Estimated by a model fitted to DFT

1. hexagonal Ti₂AlC(0001) with an orthorhombic Fe₃C(010) overlayer: estimated r²SCAN+rVV10 work of separation 4.36 J m-2
2. tetragonal TaRu(101) with a cubic ZrB₁₂(110) overlayer: estimated r²SCAN+rVV10 work of separation 4.76 J m-2
3. rhombohedral GeSb₂Te₄(0001) with a tetragonal Ta₂Si(112) overlayer: estimated r²SCAN+rVV10 (remark: this method failed a lab check: work of separation) work of separation 2.07 J m-2
4. Fm-3m Co(100) on P6/mmm ThNi2(10-10): estimated r²SCAN+rVV10 work of separation 4.55 J m-2